Machine-learning estimates, not calculations

Fm-3m Li<sub>2</sub>Se(111)/P6<sub>3</sub>/mmc Li<sub>3</sub>P(0001) stack / ML-r2SCAN+rVV10 / W<sub>sep</sub> 1.02 J/m²
Pm-3m Sc<sub>3</sub>InN(110)/Pmn2<sub>1</sub> WTe<sub>2</sub>(001) stack / ML-r2SCAN+rVV10 / W<sub>sep</sub> 1.47 J/m²
Pm-3m CsPbCl<sub>3</sub>(100)/I4mm Pb<sub>2</sub>ZrTiO<sub>6</sub>(110) [perovskite (100)] stack / ML-r2SCAN+rVV10 / W<sub>sep</sub> 1.11 J/m²
P6<sub>3</sub>/mmc Os(0001)/P-4m2 InGaAs<sub>2</sub>(100) [zincblende (110)] stack / ML-r2SCAN+rVV10 (remark: this method failed a lab check: work of separation) / W<sub>sep</sub> 2.67 J/m²
P6<sub>3</sub>/mcm Hf<sub>5</sub>Ge<sub>3</sub>(10-10)/P6<sub>3</sub>/mmc Ti<sub>2</sub>InN(10-10) stack / ML-r2SCAN+rVV10 / W<sub>sep</sub> 1.9 J/m²
C2/m Hf<sub>2</sub>Te(001)/R-3m Ge<sub>4</sub>As<sub>2</sub>Te<sub>7</sub>(0001) stack / ML-r2SCAN+rVV10 (remark: this method failed a lab check: work of separation) / W<sub>sep</sub> 0.84 J/m²
P6<sub>3</sub>mc ZnS(10-10)/P6/mmm Li<sub>3</sub>N(11-20) stack / ML-r2SCAN+rVV10 / W<sub>sep</sub> 1.54 J/m²
Fm-3m Ni(100)/Fddd TiSi<sub>2</sub>(001) stack / ML-r2SCAN+rVV10 / W<sub>sep</sub> 5 J/m²
Pnma Pd<sub>3</sub>B(001)/I-4 Cu<sub>2</sub>ZnSnSe<sub>4</sub>(100) stack / ML-r2SCAN+rVV10 (remark: this method failed a lab check: work of separation) / W<sub>sep</sub> 1.59 J/m²
Fm-3m CrN(100) on P-62m CaP(10-10) / ML-r2SCAN+rVV10 / W<sub>sep</sub> 1.55 J/m²
P6/mmm AlB<sub>2</sub>(0001)/I4/mcm Co<sub>2</sub>B(101) stack / ML-r2SCAN+rVV10 / W<sub>sep</sub> 4.37 J/m²
Fm-3m PbF<sub>2</sub>(110)/I4/mmm Cs<sub>2</sub>HgO<sub>2</sub>(001) stack / ML-r2SCAN+rVV10 / W<sub>sep</sub> 0.24 J/m²
Im-3m Mo(110)/F-43m CuI(110) stack / ML-r2SCAN+rVV10 (remark: this method failed a lab check: work of separation) / W<sub>sep</sub> 1.6 J/m²
I4/mcm Zr<sub>2</sub>Si(001)/Pn-3m SiC<sub>2</sub>N<sub>4</sub>(100) stack / ML-r2SCAN+rVV10 (remark: this method failed a lab check: work of separation) / W<sub>sep</sub> 2.66 J/m²
Pnma Cr<sub>3</sub>C<sub>2</sub>(001)/I4/mmm VNi<sub>3</sub>(001) stack / ML-r2SCAN+rVV10 / W<sub>sep</sub> 5.63 J/m²
I-42d ZnSnP<sub>2</sub>(110)/Pnma YScO<sub>3</sub>(100) stack / ML-r2SCAN+rVV10 / W<sub>sep</sub> 1.29 J/m²